Surrogate-model predictions

hexagonal LaCu$_{2}$(0001) on a tetragonal MoO$_{2}$(100) substrate | ML-r²SCAN+rVV10 | ideal work of separation 2.6 J m-2